- Ca5GaN5 (Pbcm), (010) surface: ML-r2SCAN tensile surface stress averaged over directions 0.1 N/m
- SrSnHg6Pd4Pt2 (Pm), (001) surface: ML-r2SCAN tensile surface stress averaged over directions 0.9 N/m
- GdF2 (C2/c), (1 1 -1) surface: ML-r2SCAN tensile surface stress averaged over directions 0.6 N/m
- TiPtAs (Pnma), (0 0 1) surface: ML-r2SCAN tensile surface stress averaged over directions 2.7 N/m
- BaAu2 (Imma), (1 0 1) surface: ML-r2SCAN tensile surface stress averaged over directions 0.5 N/m
- TaFeB2 (Pnma), (1 0 1) surface: ML-r2SCAN tensile surface stress averaged over directions 2.8 N/m
- VPd2 (Immm), (0 0 1) surface: ML-r2SCAN tensile surface stress averaged over directions 1.9 N/m
- Sr3Os2O7 (I4/mmm), (103) surface: ML-r2SCAN tensile surface stress averaged over directions 0.7 N/m
- CaRu2Ge2 (I4/mmm), (001) surface: ML-r2SCAN tensile surface stress averaged over directions 0.5 N/m
- Pt3Cd (Cmmm), (010) surface: ML-r2SCAN tensile surface stress averaged over directions 2.7 N/m
- RaZnF6 (R-3m), (10-10) surface: ML-r2SCAN+U tensile surface stress averaged over directions 0.4 N/m
- NaTl6In7S14 (R-3), (01-15) surface: ML-r2SCAN tensile surface stress averaged over directions 0.5 N/m
- Sc4Zn4SnHg2O7 (R3m), (11-20) surface: ML-r2SCAN tensile surface stress averaged over directions 1.0 N/m
- CaZn2As2 (P-3m1), (0001) surface: ML-r2SCAN+rVV10 tensile surface stress averaged over directions 0.5 N/m
- SrZn2 (I4/mmm), (1 1 0) surface: ML-r2SCAN tensile surface stress averaged over directions 0.5 N/m
- MnS2 (I4/mmm), (0 0 1) surface: ML-r2SCAN tensile surface stress averaged over directions 0.5 N/m